# Surrogate-model predictions (not simulated directly)

According to ML-r2SCAN+rVV10 with HSE06 band edges, a Sb_Se center in SnSeS in No. 156 (in the growth that favours it most) (remark: further charges may be stable) has a defect formation energy at mid-gap of 1.1 eV.
According to ML-r2SCAN+rVV10 with HSE06 band edges, the Ca2N/1L HfS2 junction (remark: this method failed a lab check) has an electron injection barrier of 0.2 eV.
According to ML-r2SCAN+rVV10, the (001) surface plane of C14H18O7 in No. 4 has an ionisation energy of 5.6 eV.
At the ML-r²SCAN level, Cs4Al3Si3Se10 in No. 15 (remark: without LO-TO splitting) shows a highest-frequency Γ mode without LO–TO splitting of 540 cm⁻¹.